Estimates, from a fitted model

# ML-estimated Debye temperature [K]; ML-estimated highest phonon frequency [wavenumbers]; ML-estimated modulus of compression [GPa]; ML-estimated shear modulus [GPa]
Cd3Zn2 = 240 132 51 27.3
ZrAs$_{1.4}$Se$_{0.49}$S$_{0.01}$ = 360 266 114 62
Cs$_{3}$GeH$_{5}$ = 160 1414 11.4 7.3
Li0.88Ta3Se0.51N3.49 = 390 719 222 120
PRuYb = 290 367 153 62
LaCu9Si4 = 390 375 125 64
B$_{6}$Fe$_{2}$Li$_{2}$O$_{13}$ = 700 1368 120 68
AgCr$_{5}$S$_{8}$ = 320 402 89 33.6
H$_{6}$HfS$_{5}$ = 220 2509 12.8 8.2
Ag$_{2}$GeSe$_{4}$Sr = 180 275 40.6 15.3
Fe$_{2.58}$V$_{0.025}$Al$_{0.225}$O$_{4}$ (#227) = 560 712 191 66
LiNi$_{2}$S$_{2}$ = 330 450 72 29.1
Zr$_{2}$Ni$_{0.14}$Fe$_{0.86}$ = 250 228 106 25.8
EuIn$_{5}$Rh (#123) = 210 193 68 36.0
Fm-3m Cu0.2Ir0.8 = 370 216 298 158
CaCd2O3 = 390 446 127 53
Br$_{6}$FeK$_{5}$O$_{13}$V$_{5}$ = 230 915 27.2 12.3
Ni$_{1.88}$Co$_{0.12}$P = 400 407 184 61
AlF$_{2}$Ta$_{5}$ = 300 486 207 87
IrO$_{6}$YZn$_{3}$ = 380 664 157 49.2
NiPSe$_{2.99}$S$_{0.01}$ = 190 479 32.9 20.2
Pb0.9Ge0.1C = 250 776 91 46.1
Au$_{10}$Ge$_{16}$Na$_{5}$ = 190 246 61 19.8
CdCo$_{4}$CuO$_{8}$ (#227) = 430 679 197 55
MgPd$_{1.25}$Sb$_{0.8}$P$_{0.2}$ = 250 306 91 34.6
CeIn = 180 125 52 23.3
B3Pd4 = 310 708 188 54
Rh$_{1.08}$Ge$_{0.9}$As$_{0.1}$ = 340 308 176 72
Ir0.3Ru0.7 = 490 242 323 196
Ta$_{0.68}$Nb$_{0.32}$ = 250 211 192 58
In$_{1.93}$Co$_{0.03}$Ni$_{1.01}$ = 270 206 99 43.5
LuTa6Sn6 = 310 256 135 78